# Surrogate-model predictions (not calculations)

crystal; functional; electron injection barrier [eV]
Sr₂TiO₄(001) with a CoAl(110) overlayer; ML-r2SCAN+rVV10 with HSE06 band edges; 0.7
NaF(001) with an Al(001) overlayer; ML-r2SCAN+rVV10 with HSE06 band edges; 3.0
NaCl(110) with an Y(0001) overlayer; ML-r2SCAN+rVV10 with HSE06 band edges; 1.1
Fe(110) on BN(0001) (layered boron nitride structure); ML-r2SCAN+rVV10 with HSE06 band edges; 2.7
diamond-structured C(111) with an In(101) overlayer; ML-r2SCAN+rVV10 with HSE06 band edges; 3.8
Hf-terminated SrHfO₃(101) with a Pd(111) overlayer; ML-r2SCAN+rVV10 with HSE06 band edges; 3.3
Y₂Si₂O₇(111) with a Fe(110) overlayer; ML-r2SCAN+rVV10 with HSE06 band edges; 2.2
PbO(001) with a La(001) overlayer; ML-r2SCAN+rVV10 with HSE06 band edges; 0.2